At the ML-r2SCAN level, As4 O1 Ru3 Zr8 (#225) shows a Debye temperature θ_D of 361 K.

According to ML-r2SCAN+rVV10, Rh2 Se4 Sr1 (#2) has a Debye temperature θ_D of 244 K.

According to ML-r2SCAN, FeC (P-6m2) has a Debye temperature θ_D of 771 K.

At the ML-r2SCAN level, Ac1 Ir3 Zn2 (#191) shows a Debye temperature θ_D of 289 K.

At the ML-r2SCAN level, Pd9 Te8 (#225) shows a Debye temperature θ_D of 182 K.

At the ML-r2SCAN+rVV10 level, Sr2Sn2Sb3P (P-31c) shows a Debye temperature θ_D of 205 K.

At the ML-r2SCAN level, magnesium dioxide (#139) shows a Debye temperature θ_D of 771 K.

At the ML-r2SCAN level, Cr1 S2 Se4 W2 (#160) shows a Debye temperature θ_D of 249 K.